# Surrogate-model predictions for known or invented materials

When a crystalline V3WC4 electrode on amorphous ZrO2 is calculated with ML-DFT-r2SCAN (remark: a learned potential made the glass; this method failed a lab check), the EWF is 4.25 eV.
When a Cu(111) coating on NbSi2(11−21) is calculated with ML-r²SCAN+rVV10 (remark: this method failed a lab check), the ideal work of separation is 3.20 J m-2.
When FePdF5 (iron palladium fluoride) in C2/c, #15 is calculated with ML-DFT-r2SCAN, the valence-band hole effective mass is 2.20 m_e.
We ran ML-DFT-r2SCAN on the (001) surface of Y3Cu2Mg9 in Immm and found that its specific surface energy is 0.96 J m-2.
We ran ML-r²SCAN+rVV10 with HSE06 band edges on a film of cubic BeS(110) on cubic AlAs(100) and found that its valence band discontinuity ΔEv (positive if higher in BeS) is -1.79 eV.
We ran ML-DFT-r2SCAN on largely disordered Cu3Ni on amorphous ZrO2 with 4.5 O/nm² between them (remark: a learned potential made the glass) and found that its unrelaxed W_sep is 2.68 J m-2.
We ran ML-r²SCAN+rVV10 on C9H5PO3 in Pbcn and found that its conduction-band effective mass is 4.4 m_e.
When BiZrO3F in P-1, #2 is calculated with ML-r²SCAN+rVV10 (remark: without LO-TO splitting), the highest-frequency Γ mode without LO–TO splitting is 750 cm^-1.